# Neural-network predictions (not simulated directly)

ML-HSE06, of the electrons alone, at long wavelengths gives Ba3ZnTiWO9 (space group P63mc) a refractive index of 2.0.

ML-DFT (r2SCAN) predicts that Nb6Ga3Co6Sb7P18 (space group P1) has a refractive index of 4.7.

ML-DFT (r2SCAN) predicts that Ca2Y(BO3)2Cl (space group P-1) has a refractive index of 1.7.

ML-DFT (r2SCAN) gives Cs2Mo3O9(TeO3) (space group P63) a refractive index of 2.0.

ML-DFT (r2SCAN) gives Ra3Sc2HO5F (space group I4/mmm) a refractive index of 2.0.

ML-hybrid DFT (HSE06) predicts that Dy(HCO2)3 (space group R3m) has a refractive index of 1.7.

ML-hybrid DFT (HSE06) predicts that ordered Mg0.5Zn0.5TiO3 (space group C2/c) has a refractive index of 1.9.

ML-r²SCAN+U and HSE06 predicts that corundum-type Co4Nb2O9 has a refractive index of 2.2.

ML-r²SCANh, of the electrons alone, at long wavelengths gives Ga4PbO8 (space group C2/m) a refractive index of 1.9.

ML-DFT (r2SCAN) gives LaBiSnO5 (space group C2/c) a refractive index of 2.2.

ML-DFT (r2SCAN) predicts that Hf2Sc2O7 (space group Fd-3m) has a refractive index of 2.2.

ML-r²SCAN, of the electrons alone, at long wavelengths predicts that Sr4CdO5 (space group C2/c) has a refractive index of 2.0.

ML-DFT (r2SCAN) gives Li2Lu3VO8 (space group P-1) a refractive index of 2.0.

ML-DFT (r2SCAN) predicts that ordered Sr0.5Ca0.5B2O4 (space group Imm2) has a refractive index of 1.7.

ML-hybrid DFT (HSE06) predicts that KHSO4 (space group P21/c) has a refractive index of 1.46.

ML-hybrid DFT (HSE06) predicts that Ba3Fe2O6 (space group I4/mmm) has a refractive index of 2.1.

ML-hybrid DFT (HSE06) gives Sr2Ti7O16 (space group R-3) a refractive index of 2.4.

ML-DFT (r2SCAN) gives ZnAuF5 (space group P-1) a refractive index of 1.7.

ML-r²SCAN, of the electrons alone, at long wavelengths predicts that AuAsOS (space group P21) has a refractive index of 2.3.

ML-DFT (r2SCAN) gives Ca2MgCrN4 (space group C2) a refractive index of 2.5.

ML-r²SCANh, of the electrons alone, at long wavelengths gives ordered Ge0.0625Si0.9375 (space group P-1) a refractive index of 3.3.

ML-hybrid DFT (HSE06) predicts that BaCaAg2P2 (space group P-3m1) has a refractive index of 3.3.

ML-DFT (r2SCAN) predicts that GaS (space group Immm) has a refractive index of 2.5.

ML-r²SCAN+rVV10 and HSE06 predicts that K2MnTe2 (space group Ibam) has a refractive index of 2.1.

ML-hybrid DFT (HSE06) gives CuInI3Br (space group P1) a refractive index of 2.1.

ML-hybrid DFT (HSE06) predicts that Cd3BeS4 (space group I-42m) has a refractive index of 2.3.

ML-r²SCAN+U and HSE06 gives Hf2SbMoRu2F18 (space group R-3) a refractive index of 1.63.

ML-hybrid DFT (HSE06) predicts that KPrGeO3 (space group C2/m) has a refractive index of 1.9.

ML-hybrid DFT (HSE06) gives CaCdTe2 (space group R3m) a refractive index of 2.4.

ML-hybrid DFT (HSE06) predicts that Li2La6Fe2S9O4 (space group Ia-3) has a refractive index of 2.4.

ML-hybrid DFT (HSE06) gives CuV3O8 (space group P-1) a refractive index of 2.2.

ML-r²SCAN+U and HSE06 predicts that Ni6TiO8 (space group Fm-3m) has a refractive index of 2.2.